Neural-network predictions (not first-principles results)

[ML-r2SCAN] rhombohedral thallium(I) chlorate [R3m, No. 160], (11-20) surface plane: ionization energy = 6.70 eV
[ML-r2SCAN] Ca2SrPuO6 [P21/c], (001) surface: ionization energy = 3.64 eV
[ML-r2SCAN+rVV10] anti-bixbyite calcium nitride, (111) surface plane: ionization energy = 2.41 eV
[ML-r2SCAN+D4] tetragonal MgCd2Zn2S5 [I-4m2, No. 119], (001) surface plane: ionization energy = 6.00 eV
[ML-r2SCAN+rVV10] In4Se6S [P32], (10-12) surface: ionization energy = 5.80 eV
[ML-r2SCAN] rhombohedral sodium antimonate [R-3, No. 148], (0001) surface plane: ionization energy = 5.62 eV
[ML-PBEsol] rhombohedral KCa6O6F [R-3, No. 148], (3-2-12) surface plane: ionization energy = 3.95 eV
[ML-r2SCAN+rVV10] monoclinic boron monoxide [C2/m, No. 12], (001) surface plane: ionization energy = 6.65 eV